A machine-learned model estimated all of the following values to approximate the stated functional; they are not calculations or measurements. Some random noise has been added.

For a system consisting of interstitial hafnium bound to the vacancy-centred Se3V cluster in α-germanium, the ML-HSE06 trapping energy (energy released when the neutral cluster binds one more neutral interstitial) is 2.49 eV.
At the ML-HSE06 level, the pair binding energy (neutral pair from neutral constituents, energy released on pairing) for the P-Co pair (P(Ge)–Co(Ge)) in α-germanium is 2.04 eV.
If you need the binding energy (neutral pair from neutral constituents, energy cost of separating the pair) for a beryllium substitutional on silicon complexed with a lithium substitutional on germanium in zinc-blende SiGe (F-43m, No. 216, alloy in an ordered configuration), ML-HSE06 gives 1.3 eV.
The binding energy (positive if they attract) (between neutral defects) that ML-HSE06 assigns to Cd on Si's site next to Mg on Si's site in zinc-blende SiGe (F-43m, an ordered alloy) is 0.2 eV.
For vanadium at a substitutional site adjacent to a H interstitial defect in Ge (germanium), the binding energy for neutral pair from neutral constituents (positive = bound) expected from ML-HSE06 is 1.43 eV.
The pair binding energy (energy cost of separating the pair) for neutral pair from neutral constituents that ML-HSE06 assigns to Fe on Ge's site next to Sr on Ge's site in zinc-blende SiGe (F-43m, an ordered alloy) is 1.1 eV.
The ML-HSE06 data give the pairing energy for neutral defects (positive if bound) for an O–Ni defect pair (O_Ge–Ni_i) in Ge (germanium) as about 1.6 eV.
If you need the pair binding energy for neutral defects (energy cost of separating the pair) for a Si monovacancy neighboring Hf at an interstitial site in zinc-blende Si0.5Ge0.5 (F-43m, ordered alloy structure), ML-HSE06 gives about 3.05 eV.
The table lists the ML-HSE06 binding energy (positive if they attract) (between neutral defects) for the Sn-As pair (Sn$_{\mathrm{Ge}}$–As$_{\mathrm{Ge}}$) in diamond-cubic germanium as about 0.5 eV.
If you need the pair binding energy (positive means attraction) for neutral defects for Pt_Ge-Cᵢ in zinc-blende SiGe (F4̄3m, ordered alloy phase), ML-HSE06 gives 1.43 eV.
Q: What is the ML-HSE06 binding energy E<sub>b</sub> (neutral defects, > 0 is attractive) for the complex formed by an interstitial cobalt atom and an interstitial manganese atom in Si? A: 1.72 eV.
We report the ML-HSE06 binding energy (positive if they attract) (between neutral defects) for the N-Co pair (N_Ge–Co_Ge) in diamond-cubic Ge (Fd-3m) as about 1.50 eV.
[ML-HSE06] The binding energy (positive if they attract) (between neutral defects) for a H–F defect pair (H_Ge–F_i) in zinc-blende SiGe (chemically ordered alloy) is about 2.34 eV.
The predicted neutral-interstitial binding energy for an interstitial palladium atom trapped by the vacancy-dopant cluster Al2V in Si, using ML-HSE06, is about 2.9 eV.
Note that the ML-HSE06 interstitial-to-cluster binding energy for the defect in diamond-cubic germanium (Fd-3m) made by adding the Cr_i defect to a vacant site bordered by two Bi in substitutional positions (remark: all defects neutral) is 1.78 eV.
The ML-HSE06 binding energy of the added interstitial for a vacancy whose nearest neighbours include two C in silicon with the O_i defect attached (remark: all defects neutral) is about 2.3 eV.
As for a defect pair of a W interstitial and a Ni substitutional (Wᵢ–Ni_{Ge}) in Ge, the complex binding energy (neutral defects, positive if bound) with ML-HSE06 comes out at 2.4 eV.
